Machine-learning estimates

Task: estimate the ML-r²SCAN result for the neutral point defect v_{O} in SnTeO₄ (space group I4₁md, no. 109) (O-rich growth conditions).
Answer: defect formation energy 2.8 eV

Task: estimate the ML-r2SCAN+rVV10 result for the VSi₂(112̄1)–Au(001) interface (remark: this method failed a lab check).
Answer: work of separation W_sep 2.6 J/m^2

Task: estimate the ML-r2SCAN+rVV10 result for a trigonal IrGe₄(0001)/rhombohedral MgAl₂Se₄(0001) junction (remark: this method failed a lab check).
Answer: work of separation W_sep 0.4 J/m^2

Task: estimate the ML-r²SCAN result for a-Al₂₂.₈Si₈Ta₅.₄O₆₃.₈ (remark: a learned potential made the glass).
Answer: predicted band gap (tail states included) 4.0 eV

Task: estimate the ML-r²SCAN result for Os3Mg on amorphous Al2O3 with 4.5 O/nm² between them (remark: a learned potential made the glass; this method failed a lab check).
Answer: gate electrode EWF 4.1 eV

Task: estimate the ML-r2SCAN+rVV10 result for Hf₅PtBi₂ (space group I4/mcm, no. 140).
Answer: predicted E_g 0.0 eV

Task: estimate the ML-r2SCAN+rVV10 result for a-In₃₅.₄Mg₅.₈O₅₈.₈ (remark: a learned potential made the glass).
Answer: Young modulus 111 GPa

Task: estimate the ML-HSE06 + SOC result for the interface of In₀.₀₆₂₅Al₀.₉₃₇₅As₀.₆₂₅P₀.₃₇₅ with Al₀.₅Ga₀.₅As₀.₄₃₇₅P₀.₅₆₂₅, coherently strained to (001)-oriented Al₀.₃₇₅Ga₀.₆₂₅As (remark: this method failed a lab check).
Answer: valence band offset E_v(first layer) − E_v(second layer) -0.2 eV

Q: What does an ML model of a learned potential give for amorphous germanium-silicon-antimony-tellurium (13 at.% Ge, 7 at.% Si, 4 at.% Sb and 76 at.% Te)?
A: The mass density ρ_m is 5.3 g/cm³.

Task: estimate the ML-r²SCAN result for CdZn deposited on Al₂O₃ (remark: a learned potential made the glass; this method failed a lab check).
Answer: gate electrode EWF 3.8 eV

Task: estimate the ML-r²SCAN result for FrU(PO₄)₂ (space group P3̄m1, no. 164).
Answer: valence-band hole effective mass 12 m0

Task: estimate the ML-r²SCAN result for MgCuPtAu (space group Pmmm).
Answer: formation energy from the elements -0.5 eV per atom

Q: What does ML-r²SCAN give for a-P₁₇.₈Ge₁₂.₇Si₃.₈O₄₂.₈N₂₃ (remark: a learned potential made the glass)?
A: The static dielectric constant is 6.6.

Task: estimate the ML-r²SCAN result for cherepanovite (RhAs).
Answer: room-temperature resistivity 55 micro-ohm cm

Task: estimate the ML-r²SCAN result for Ca8Ag2Ge (space group Cm).
Answer: unscreened plasma frequency 2.0 eV

Task: estimate the ML-r2SCAN with HSE06 band edges result for the point defect Mn_{Zn} in ordered Mg₀.₅Zn₀.₅O (space group R3̄m, no. 166) (remark: further charges may be stable).
Answer: ε(0/+1) − E_v 2.4 eV

Task: estimate the ML-r2SCAN+rVV10 with HSE06 band edges result for the SrMoO₄(112)–Al(111) interface.
Answer: electron injection barrier 0.6 eV

Task: estimate the ML-r²SCAN result for amorphous SiO₂/HfO₂ with a mixed-oxide dipole layer (75% Ge, 25% Ga) (remark: a learned potential made the glass; this method failed a lab check; the HfO2 is largely crystalline).
Answer: V_t shift -0.01 V

Q: What does ML-r2SCAN+rVV10 give for CsHBrCl (space group Ima2, no. 46) (remark: without LO-TO splitting)?
A: The top zone-centre optical mode is 1464 cm-1.

Q: What does ML-r2SCAN+rVV10 with HSE06 band edges give for the tetragonal ZnSnSb₂(100)/cubic Ge(100) interface, lattice match 2?
A: The valence band offset E_v(film) − E_v(substrate) is -0.1 eV.

Task: estimate the ML-r²SCAN result for Sc6Al3Fe2Si9Pd3 (space group P4mm).
Answer: bulk modulus K 124 GPa

Task: estimate the ML-r2SCAN+rVV10 result for Ca3Sn3HgS7O3 (space group Pmmn).
Answer: bulk modulus K 56 GPa

Task: estimate the ML-r2SCAN+rVV10 with HSE06 band edges result for the point defect N_{Te} in TeS₂ (space group R3m, no. 160) (remark: further charges may be stable).
Answer: ε(-1/0) − E_v 0.3 eV

Task: estimate the ML-r²SCAN result for ordered InTe₀.₅Se₀.₅ (space group R3m, no. 160) (at 300 kelvin).
Answer: lattice contribution to thermal conductivity in the isotopically pure limit 5 W/m·K